# Learned estimates of DFT results for materials that may not exist (not calculations)

ML-r2SCAN+rVV10 with HSE06 band edges predicts that the face-centered cubic Al(111)/orthorhombic CaZrO3(010) contact (remark: this method failed a lab check) has a φ_Bn of 1.33 eV.
ML-r2SCAN+D4 gives Ta2Te3O14 [P21/c] a static ε_r of 18.7.
ML-r2SCAN with HSE06 band edges predicts that the Va(In) defect in In32O47Se [C2] (in the growth that favours it most) (remark: further charges may be stable) has a defect formation energy at mid-gap of 5.25 eV.
ML-r2SCAN+rVV10 with HSE06 band edges gives the tetragonal Mo3B2(100)/monoclinic Ba2TiO4(001) contact (remark: this method failed a lab check) a φ_Bn of 2.00 eV.
ML-DFT (r2SCAN) gives magnesium silicon arsenide (MgSiAs2) [I-42d] (remark: without LO-TO splitting) a highest-frequency Γ mode without LO–TO splitting of 395 cm^-1.
ML-DFT (r2SCAN) predicts that the crystalline Zr3Y–HfSiO4 interface, with 7 O/nm² at the interface (remark: a learned potential made the glass) has an ideal work of separation with unrelaxed surfaces of 2.22 J m-2.
ML-r2SCAN+rVV10 gives non-crystalline Sn0.45As0.08Te0.3Se0.17 (remark: a learned potential made the glass) an energy of formation of -0.11 eV atom⁻¹.
ML-r2SCAN+U on a learned potential's paths gives Cr vacancy migration in LiAlCr2V2O8 [C222_1] (ion charge: 2, path: the easiest) a barrier height for migration of 2.29 eV.
ML-DFT (r2SCAN) gives non-crystalline Si0.26Te0.55Se0.19 (remark: a learned potential made the glass) a total dielectric constant (electronic + ionic) of 10.9.
ML-DFT (r2SCAN) predicts that CuZn2V2O8 [P-1] has a ΔE_f of -1.99 eV atom⁻¹.
ML-r2SCAN+rVV10 gives the cadmium rhodium sulfide CdRh2S4 [P-3m1] (remark: without LO-TO splitting) a highest-frequency Γ mode without LO–TO splitting of 373 cm^-1.
ML-r2SCAN, quasi-harmonic to first order predicts that BaCa2F6 [C2/m] has a r²SCAN orientation-averaged coefficient of linear thermal expansion at 300 K of 16.7 ppm/K.
ML-DFT (r2SCAN) predicts that the Y-Mg-Be-Cu compound YMg15Be13Cu [Pnma] has a room-temperature resistivity of 20.7 uOhm cm.
ML-hybrid DFT (HSE06) gives SrPd2SnS4 [C2/m] an estimated bandgap of 0.04 eV.
ML-HSE06 + spin-orbit coupling predicts that In0.125Ga0.875Sb/AlSb on InP(001) (remark: this method failed a lab check) has a valence-band edge of In0.125Ga0.875Sb above that of AlSb of 0.52 eV.
ML-r2SCAN+U gives ZnMn(CO3)2 [R-3] a ΔE_f of -1.76 eV atom⁻¹.
ML-r2SCAN+rVV10 gives C19H20INO3 [P1] an average electron effective mass of 8.0 m₀.
ML-DFT (r2SCAN) predicts that amorphous SiO2/HfO2 with a mixed-oxide dipole layer (75% Ta, 25% Y) (remark: a learned potential made the glass; this method failed a lab check; the HfO2 is largely crystalline) has a shift in threshold voltage of -0.167 V.
ML-DFT (r2SCAN) gives ScTiSbO6 [P2_12_12] an effective mass of holes of 4.5 m₀.
ML-HSE06 + spin-orbit coupling gives the GaSb/MgSeTe (Te content 50%) heterojunction, pseudomorphic on InAs(001) (remark: this method failed a lab check) a conduction-band edge of MgSe0.5Te0.5 above that of GaSb of 0.49 eV.
ML-r2SCAN+rVV10 predicts that Cs2Sc3Cd2AgGeO9 [Cmcm] has an average electron effective mass of 0.87 m₀.
ML-hybrid DFT (HSE06) gives Ag2CdSiTe3Se [Cm] an estimated bandgap of 1.17 eV.
ML-DFT (r2SCAN) predicts that BaZr3Zn3Pd3Pt5 [P1] has a bulk modulus B of 118 GPa.
ML-DFT (r2SCAN) predicts that the Ca-Mn-Al compound Ca2MnAl3 [Imma] has a ΔE_f of -0.30 eV atom⁻¹.
ML-r2SCAN+rVV10 gives amorphous Zr84Hf16 oxide (remark: a learned potential made the glass) a Young's modulus (Y) of 142 GPa.
ML-DFT (r2SCAN) predicts that a dilute solid solution of copper in face-centered cubic platinum has a solution energy relative to the elemental solute of -0.45 eV.
ML-r2SCAN+rVV10 with HSE06 band edges gives ZrSe2 monolayer in contact with VSe2 (remark: this method failed a lab check) a φ_Bn of 0.36 eV.
ML-DFT (r2SCAN) gives the neutral Va(Be) defect in BeHgSi2P4 [I-4] (Be-rich) a ΔE_f of 3.21 eV.
ML-DFT (r2SCAN) predicts that AlGe8As [R3m] has an electronic part of the relative permittivity at the r²SCAN level of 14.6.
ML-DFT (r2SCAN) predicts that cesium hexafluoroplatinate(IV) (Cs2PtF6) [P-3m1] (at 300 K) has an isotopically pure lattice thermal conductivity of 0.94 W/m-K.
ML-DFT (r2SCAN) gives the neutral Va(Os) defect in V-Ru-Os compound V12RuOs3 [Cmmm] (Os-rich) a ΔE_f of 4.27 eV.
ML-DFT (r2SCAN) predicts that the gadolinium bismuth fluoride GdBiF6 [Amm2] (temperature: 300) has an isotope-pure κ_ph at T = 300 K, averaged over directions (BTE, r2SCAN) of 1.83 W/m-K.